The numbers that follow are not calculations or measurements: all are machine-learned estimates of what the specified method would give. Some random noise has been added.

Here the separation energy per unit area (after relaxation, impurity kept on the side that minimizes the energy) for the interface between chromium(110) and tantalum nitride (10-10) (tungsten carbide structure) containing F at an areal density of 13.2 nm^-2 (remark: this method has passed no lab check, and failed one on pairs that react) is given by ML-r2SCAN+rVV10 as 0.4 J m⁻².
In this work, the interfacial work of separation for osmium(0001) bonded to rhenium diboride (11-20) (rhenium diboride type) with Si impurities at 1.2e15 cm⁻² in between (remark: this method has passed no lab check, and failed one on pairs that react) at the ML-r2SCAN+rVV10 level is 4.2 J m⁻².
Estimated relaxed adhesion energy (work per area to split the interface, minimized over which surface keeps the impurity) for the interface between gold(001) and molybdenum diboride (10-14) (rhombohedral molybdenum diboride type) containing B at 3/4 monolayer coverage (remark: not checked against measurements) (ML-r²SCAN): 1.4 J m⁻².
For reference, the ML-r2SCAN+rVV10 relaxed work of separation (cost per unit area of detaching the film, with the impurity on the more favourable face) for the silver(001)/magnesium fluoride (110) (rutile type) interface after the addition of 10.1 atoms of S per square nanometre (remark: this method failed a lab check: a work of adhesion's change between two substrates) is about 0.4 J m⁻².
